Approximate values from a learned model (not calculations):

Compound  Space group  Functional  Surface energy [J/m2]
Zr₂BaF₁₁ (010) surface  Ibam  ML-DFT-r2SCAN  0.32